# Neural-network predictions for known or invented materials (not first-principles results)

Crystal & Symmetry & Case & Functional & Remark & Result \\
\hline
CuAl2Ga & #59 & - & ML-DFT-r2SCAN & - & elastic stiffness C66 45.9 GPa \\
SnFeS2 & #115 & at a temperature of 300 K & ML-r²SCAN+rVV10 & - & percentage contribution of tunneling to thermal conductivity 4.0 \\
Ba3In2Ge4 & #12 & - & ML-DFT-r2SCAN & - & universal elastic anisotropy (A_U) 0.57 \\
RbSrYBi2Te & #160 & - & ML-DFT-r2SCAN & - & density of states at the Fermi energy 0.206 per eV per atom \\
ZrPtAl2 & P4mm & - & ML-DFT-r2SCAN & probably metallic, and in good metals electrons carry most of the heat & κ_min 0.93 W m⁻¹ K⁻¹ \\
La2Ag15Bi3O15 & C2 & - & ML-DFT-r2SCAN & - & vibrational contribution to the free energy at 1000 K -394 meV atom⁻¹ \\
ZrMoSe4 & #149 & - & ML-r²SCAN+rVV10 & - & estimated lowest direct bandgap 0.69 eV \\
ordered Zr6Al0.5Ga0.5N2 & #8 & - & ML-DFT-r2SCAN & - & vibrational contribution to the free energy at 100 K 41.2 meV atom⁻¹ \\
K2RbGa2Cu4O6 & P-1 & - & ML-r²SCAN shifted to the HSE06 gap & - & optical anisotropy Δn (589 nm) 0.34 \\
Os3Pd3O13 & P63/mmc & - & ML-DFT-r2SCAN & - & abs(P(E_F)) 1.5 % \\
LaCuMg2Te4 & #63 & - & ML-DFT-r2SCAN & - & r2SCAN gap without SOC 0.76 eV \\
Y2P4O9 & P-1 & - & ML-r²SCAN shifted to the HSE06 gap & - & Abbe number 30.5 \\
NiSb2(110) on AgLaOS(102) & - & - & ML-r²SCAN+rVV10 & - & shortest interfacial contact distance 2.02 Å \\
Fr3CdCl5 & #140 & - & ML-r²SCAN+rVV10 and r²SCAN & - & total infrared absorption intensity 775 km/mol \\
V6RhAl & Pm-3 & - & ML-DFT-r2SCAN & - & bulk modulus of elasticity 203 GPa \\
Ba2Y2O5 & #12 & fluorine incorporated on the oxygen sublattice (FO) & ML-DFT-HSE06 & further charges may be stable & donor ionization energy (+/0) 0.00 eV \\
Ca4PtAl3 & #6 & - & ML-DFT-r2SCAN & - & r.m.s. Fermi speed 4.31 ×10⁵ m/s \\
BaAgAuZn & #191 & - & ML-DFT-r2SCAN & - & density ρ 8.09 g/cc \\
Cd3B7O13F & R3c & - & ML-DFT-r2SCAN & - & estimated dE_g/d ln V -6.06 eV \\
LaGa7 & #12 & - & ML-DFT-r2SCAN & - & density of states at the Fermi energy 0.281 per eV per atom \\
TiSe on Si(111), with segregated Se & - & - & ML-r²SCAN with HSE06 band edges & this method failed a lab check & Φ_Bp 0.67 eV \\
Ag3Cu2Se4 & #2 & - & ML-r²SCAN+rVV10 & - & imaginary dielectric function ε_2 (interband only) at 1 eV 12.2 \\
Ga3Cu2Ru4Rh & #71 & - & ML-DFT-r2SCAN & - & abs(P(E_F)) 3.7 % \\
Cs2Ni2W3O12 & #15 & - & ML-r²SCAN+U & - & CB1–CB2 separation within the CBM spin channel 0.01 eV \\
Cs6PbS4 & #186 & - & ML-r²SCAN+rVV10 and r²SCAN & - & polaron effective mass m*_p (electron) 2.28 m₀ \\
Ba4Pd12Au & Im-3m & - & ML-DFT-r2SCAN & - & solar absorptivity of the opaque material 52.2 % \\
RbBS3 & #14 & bromine incorporated on the sulfur sublattice (BrS), growth conditions most conducive to defect formation & ML-r²SCAN with HSE06 band edges & further charges may be stable & ΔE_f(q = +1) with the Fermi energy at the VBM 0.62 eV \\
Co(0001)/Ti-terminated Ti5Si3(10−11) stack & - & - & ML-r²SCAN+rVV10 & this method failed a lab check & W_adh (upper limit 2 × metal surface energy) 3.83 J m⁻² \\
Zn2Cd4Ga3O18 & #2 & at a temperature of 300 K & ML-r²SCAN+U & - & thermal diffusivity of the lattice 0.92 mm²/s \\
Tl5At3Br2 & #12 & - & ML-r²SCAN+rVV10 & - & elastic stiffness C44 8.0 GPa \\
La2PtGe3 & P21/m & - & ML-DFT-r2SCAN & - & optical reflectivity R at 450 nm 46.3 % \\
Ni3B & Pnma & - & ML-DFT-r2SCAN & - & phonon band centre 284 cm^-1 \\